Approximate values from a learned model for known or invented materials (not first-principles results)

Calculations on a Pd (001) coating on Sc-terminated ScB2 (11−21) with ML-r2SCAN+rVV10 (remark: this method failed a lab check) yield a W_sep of 3.81 J/m2.
Calculations on a NiAl (110) coating on Ta2Si (101) with ML-r2SCAN+rVV10 (remark: this method failed a lab check) yield a W_sep of 3.65 J/m2.
With ML-r2SCAN+rVV10, we obtain for a Cd (0001) coating on Zr-terminated ZrB2 (0001) (remark: this method failed a lab check) a W_sep of 2.82 J/m2.
Calculations on a Nb (110) coating on Sc2Si2O7 (111) with ML-r2SCAN+rVV10 (remark: this method failed a lab check) yield a W_sep of 1.76 J/m2.
Calculations on a Ru (0001) coating on W2C (101) with ML-r2SCAN+rVV10 (remark: this method failed a lab check) yield a W_sep of 4.73 J/m2.
With ML-r2SCAN+rVV10, we obtain for an Ag (111) coating on TiAl-terminated Ti3AlC (001) (remark: this method failed a lab check) a W_sep of 2.33 J/m2.
With ML-r2SCAN+rVV10, we obtain for a Co (0001) coating on C-terminated MoC (0001) (remark: this method failed a lab check) a W_sep of 5.95 J/m2.
Calculations on Pt3Sn(111) on O-ended PdCoO2(0001) (delafossite structure) with ML-r2SCAN+rVV10 (remark: this method failed a lab check) yield a W_sep of 2.59 J/m2.
Calculations on AgMg(110) on SrF2(110) (fluorite structure) with ML-r2SCAN+rVV10 (remark: this method failed a lab check) yield a W_sep of 0.63 J/m2.
With ML-r2SCAN+rVV10, we obtain for Os(0001) on Si2N2O(010) (sinoite structure) (remark: this method failed a lab check) a W_sep of 2.44 J/m2.
Calculations on a Pd (111) coating on TiB (101) with ML-r2SCAN+rVV10 (remark: this method failed a lab check) yield a W_sep of 4.46 J/m2.
With ML-r2SCAN+rVV10, we obtain for a Ni (111) coating on TaN-terminated Ta2N (−12−11) (remark: this method failed a lab check) a W_sep of 4.45 J/m2.